Estimated by a model fitted to DFT

## TiAl-terminated antiperovskite-structured Ti3AlN(111) covered by Ti(0001)
ML-r2SCAN+rVV10 results
remark: this method has passed no lab check, and failed one on pairs that react
interfacial work of separation: 4.4 J/m²

## R-3m Ti8C5(0001)/P6/mmm ZrB2(0001)
ML-r2SCAN+rVV10 results
interfacial work of separation: 8.1 J/m²

## Fm-3m Au(100) on R-3m KErS2(0001)
ML-r2SCAN+rVV10 results
remark: this method failed a lab check: work of separation
interfacial work of separation: 0.4 J/m²

## P63/mmc Mg(10-10)/R-3m KPrTe2(10-14)
ML-r2SCAN+rVV10 results
remark: this method failed a lab check: work of separation
interfacial work of separation: 0.5 J/m²

## Fm-3m PbF2(110) on F-43m SiC(110)
ML-r2SCAN+rVV10 results
interfacial work of separation: 2.3 J/m²

## Pm-3m NbO(100)/Pm-3m ScAl3(100)
ML-r2SCAN+rVV10 results
interfacial work of separation: 3.6 J/m²

## Pm-3m SrTl(110)/R-3 CaSnO3(10-14)
ML-r2SCAN+rVV10 results
remark: this method failed a lab check: work of separation
interfacial work of separation: 1.3 J/m²

## Pa-3 CuS2(100)/Fm-3m NaF(100)
ML-r2SCAN+rVV10 results
remark: this method failed a lab check: work of separation
interfacial work of separation: 0.2 J/m²

## P-4m2 AlGaAs2(100) [zincblende (110)] on Pmmm KAuO2(010)
ML-r2SCAN+rVV10 results
interfacial work of separation: 0.2 J/m²

## Pm-3m SrHg(100) on P4/nmm WO3(001)
ML-r2SCAN+rVV10 results
remark: this method failed a lab check: work of separation
interfacial work of separation: 2.7 J/m²

## Pm-3n V3Si(100) on Fm-3m K2Se(111)
ML-r2SCAN+rVV10 results
remark: this method failed a lab check: work of separation
interfacial work of separation: 0.9 J/m²

## P4/mmm TiAlN2(001) [rock salt (100)]/P63/mmc Ti3Al(0001)
ML-r2SCAN+rVV10 results
interfacial work of separation: 3 J/m²

## P-6m2 WC(10-10)/I-42m Cu2CdGeTe4(110)
ML-r2SCAN+rVV10 results
remark: this method failed a lab check: work of separation
interfacial work of separation: 1.4 J/m²

## P21/c MoO2(10-1)/Pm-3m NbIr3(111)
ML-r2SCAN+rVV10 results
interfacial work of separation: 2.8 J/m²

## Fm-3m NdTe(100)/I4/mcm Mo5Si3(110)
ML-r2SCAN+rVV10 results
interfacial work of separation: 1.9 J/m²

## P6/mmm CoSn(10-10)/Fd-3m Ge(111)
ML-r2SCAN+rVV10 results
remark: this method failed a lab check: work of separation
interfacial work of separation: 2.1 J/m²